GdMnO6Sb (space group R3m) / ML-r2SCAN+U (remark: without LO-TO splitting) / highest Γ-point phonon frequency: 743 cm⁻¹
garnet-type Ga3Na3O12Te2 / ML-r²SCAN (remark: without LO-TO splitting) / highest Γ-point phonon frequency: 828 cm⁻¹
Ca3PoS2 (space group P-3m1) / ML-r2SCAN+rVV10 (remark: without LO-TO splitting) / highest Γ-point phonon frequency: 303 cm⁻¹
GeLi2O5V (space group P4/nmm) / ML-r2SCAN+U (remark: without LO-TO splitting) / highest Γ-point phonon frequency: 931 cm⁻¹
KTlBr2 (space group Cmcm) / ML-r2SCAN+rVV10 (remark: without LO-TO splitting) / highest Γ-point phonon frequency: 133 cm⁻¹
BaLa2O5Sn (space group P4/mbm) / ML-r²SCAN (remark: without LO-TO splitting) / highest Γ-point phonon frequency: 650 cm⁻¹
LaSc7Ga8Bi8 (space group R3) / ML-r²SCAN (remark: without LO-TO splitting) / highest Γ-point phonon frequency: 225 cm⁻¹
ordered ScGa0.5Al0.5Te3 (space group Cm) / ML-r²SCAN (remark: without LO-TO splitting) / highest Γ-point phonon frequency: 327 cm⁻¹
MgO6PoRa2 (space group Fm-3m) / ML-r²SCAN (remark: without LO-TO splitting) / highest Γ-point phonon frequency: 615 cm⁻¹
CuO4SbSn (space group Imma) / ML-r²SCAN (remark: without LO-TO splitting) / highest Γ-point phonon frequency: 644 cm⁻¹
BaGe(PO4)2 (space group P-3) / ML-r²SCAN (remark: without LO-TO splitting) / highest Γ-point phonon frequency: 1189 cm⁻¹
Pt5Y (space group P6/mmm) / ML-r²SCAN (remark: without LO-TO splitting) / highest Γ-point phonon frequency: 237 cm⁻¹
FeGeO6Sb (space group P42nm) / ML-r2SCAN+U (remark: without LO-TO splitting) / highest Γ-point phonon frequency: 799 cm⁻¹
F4O4Sn3 (space group P21/c) / ML-r2SCAN+rVV10 (remark: without LO-TO splitting) / highest Γ-point phonon frequency: 806 cm⁻¹
Ag9As3Mg6O19Sr (space group C2/c) / ML-r²SCAN (remark: without LO-TO splitting) / highest Γ-point phonon frequency: 727 cm⁻¹
LuAlSn2O4 (space group P-1) / ML-r2SCAN+U (remark: without LO-TO splitting) / highest Γ-point phonon frequency: 679 cm⁻¹
RuZr (space group Cmcm) / ML-r²SCAN (remark: without LO-TO splitting) / highest Γ-point phonon frequency: 215 cm⁻¹
CaTe (calcium telluride) (space group Fm-3m) / ML-r2SCAN+rVV10 (remark: without LO-TO splitting) / highest Γ-point phonon frequency: 163 cm⁻¹
LiZn2GaO4 (space group I-42m) / ML-r²SCAN (remark: without LO-TO splitting) / highest Γ-point phonon frequency: 620 cm⁻¹
B3CsO7Si (space group Pna21) / ML-r²SCAN (remark: without LO-TO splitting) / highest Γ-point phonon frequency: 1512 cm⁻¹
Ba8Zr7TiO24 (space group Pm-3m) / ML-r²SCAN (remark: without LO-TO splitting) / highest Γ-point phonon frequency: 783 cm⁻¹
AgI4NaTl2 (space group P2/m) / ML-r2SCAN+rVV10 (remark: without LO-TO splitting) / highest Γ-point phonon frequency: 140 cm⁻¹
PaRb3Se8 (space group I-42m) / ML-r2SCAN+rVV10 (remark: without LO-TO splitting) / highest Γ-point phonon frequency: 276 cm⁻¹
Al3As4Y (space group Cm) / ML-r²SCAN (remark: without LO-TO splitting) / highest Γ-point phonon frequency: 381 cm⁻¹
Bi5O12Sc3 (space group I-43m) / ML-r²SCAN (remark: without LO-TO splitting) / highest Γ-point phonon frequency: 677 cm⁻¹
AuBaLuSe3 (space group Cmcm) / ML-r²SCAN (remark: without LO-TO splitting) / highest Γ-point phonon frequency: 179 cm⁻¹
C6H8N2O6 (space group P1) / ML-r²SCAN (remark: without LO-TO splitting) / highest Γ-point phonon frequency: 3466 cm⁻¹
Ba2NbF8 (space group Cm) / ML-r²SCAN (remark: without LO-TO splitting) / highest Γ-point phonon frequency: 581 cm⁻¹
ordered Cd0.25Zn0.75CN2 (space group C222) / ML-r2SCAN+rVV10 (remark: without LO-TO splitting) / highest Γ-point phonon frequency: 2241 cm⁻¹
LiOH·H2O (space group C2/m) / ML-r²SCAN (remark: without LO-TO splitting) / highest Γ-point phonon frequency: 3703 cm⁻¹
FO4PuTi (space group P2221) / ML-r²SCAN (remark: without LO-TO splitting) / highest Γ-point phonon frequency: 839 cm⁻¹
C3H10N2O2 (space group Pna21) / ML-r²SCAN (remark: without LO-TO splitting) / highest Γ-point phonon frequency: 3433 cm⁻¹